# Properties predicted by machine learning

ML-r²SCAN run on Sr₂Pd₆Ge (space group C2/m) finished: average linear thermal expansivity at T = 300 K = 14 10⁻⁶/K
ML-r2SCAN+rVV10 run on RbFeUSe₃ (space group Cmcm) finished: estimated bandgap = 0.0 eV
ML-r2SCAN+rVV10 with HSE06 band edges run on R3̄m PtTe (0001) on I4̄2d SiO₂ (110) (remark: this method failed a lab check) finished: E_c − E_F at the interface = 3.4 eV
ML-r²SCAN run on amorphous As₂₀Te₂₈Se₅₂ (remark: a learned potential made the glass) finished: static relative permittivity = 17
ML-r2SCAN+rVV10 with HSE06 band edges run on HfSiS/SnS monolayer junction (remark: this method failed a lab check) finished: E_c − E_F at the interface = 1.6 eV
ML-r²SCAN run on VRu₂Zn (space group Pmmm), (010) face finished: surface energy γ = 2.3 J/m²
ML-r2SCAN+rVV10 with HSE06 band edges run on Mg (0001) bonded to SrF₂ (110) finished: E_c − E_F at the interface = 2.4 eV
ML-r²SCAN run on YNi on ZnS(110) finished: γ_int = -1.9 J/m²